ML estimates for known or invented materials.

Calculations on As3O2Ir4 (P2) with ML-r2SCAN+rVV10 yield a free-carrier plasma frequency of 2.54 eV. Calculations on ScHf3Co4 (Pmmm) with ML-r²SCAN yield a free-carrier plasma frequency of 4.36 eV. Calculations on GaHf6P (Pm-3) with ML-r²SCAN yield a free-carrier plasma frequency of 3.64 eV. With ML-r²SCAN, we obtain for Pd3Rh2Y (Cmmm) a free-carrier plasma frequency of 4.74 eV. Calculations on Au17Sr2 (R-3m) with ML-r2SCAN+rVV10 yield a free-carrier plasma frequency of 4.66 eV. Calculations on Hf2VPt (P4/mmm) with ML-r²SCAN yield a free-carrier plasma frequency of 3.14 eV. Calculations on AlRhPd2 (I-4m2) with ML-r²SCAN yield a free-carrier plasma frequency of 4.35 eV. With ML-r²SCAN, we obtain for Zn5Co5La2 (Pmmm) a free-carrier plasma frequency of 3.05 eV. With ML-r²SCAN, we obtain for Zr3SbAl3 (C2/m) a free-carrier plasma frequency of 2.33 eV. Calculations on CuBa2PoO6 (Fm-3m) with ML-r²SCAN yield a free-carrier plasma frequency of 1.92 eV. Calculations on La5Au4Sr (P4/mmm) with ML-r²SCAN yield a free-carrier plasma frequency of 3.75 eV. Calculations on SrRh2GaSn (P4/nmm) with ML-r²SCAN yield a free-carrier plasma frequency of 3.89 eV. Calculations on Pd2FeC6 (P4_2/mnm) with ML-r²SCAN yield a free-carrier plasma frequency of 2.64 eV. Calculations on Ru2Co15Lu2 (R-3m) with ML-r²SCAN yield a free-carrier plasma frequency of 3.24 eV. With ML-r²SCAN, we obtain for In2TlTa4SbAs2 (P6_3/mmc) a free-carrier plasma frequency of 2.75 eV. Calculations on Zn3Co2Ag2 (C2/m) with ML-r²SCAN yield a free-carrier plasma frequency of 4.59 eV. Calculations on Pt4Ni3V (I4/mmm) with ML-r²SCAN yield a free-carrier plasma frequency of 3.77 eV. Calculations on La4In2GeBi2Sb3 (Cmmm) with ML-r²SCAN yield a free-carrier plasma frequency of 3.51 eV. Calculations on Ga6Zn2Ba (P4/mmm) with ML-r²SCAN yield a free-carrier plasma frequency of 6.68 eV. Calculations on AlGa3Cu3 (P-3m1) with ML-r2SCAN, from the Fermi surface yield an average plasma frequency of 6.95 eV. Calculations on InPd5 (P-62m) with ML-r²SCAN yield a free-carrier plasma frequency of 4.60 eV. With ML-r²SCAN, we obtain for CuNiTiMg (F-43m) a free-carrier plasma frequency of 4.44 eV. With ML-r²SCAN, we obtain for Cr2Mn4ThLa2Ge3C3 (P4/nmm) a free-carrier plasma frequency of 1.52 eV. Calculations on OsGe (Pnma) with ML-r²SCAN yield a free-carrier plasma frequency of 3.64 eV.